Estimates for ideal, clean interfaces

[ML-predicted r2SCAN+rVV10] tetragonal ZrO2 (100)/MgSe2 (110) interface: work of separation per unit area = 1.06 J/m²
[ML-predicted r2SCAN+rVV10] Au (110)/Cr5B3 (101) interface: work of separation per unit area = 3.32 J/m²
[ML-predicted r2SCAN+rVV10] ZrTe3 (001)/MgAl2O4 (110) interface (remark: this method failed a lab check: work of separation): work of separation per unit area = 0.41 J/m²
[ML-predicted r2SCAN+rVV10] Pm-3m YAg(100) on I4/mmm TiH2(101): work of separation per unit area = 2.05 J/m²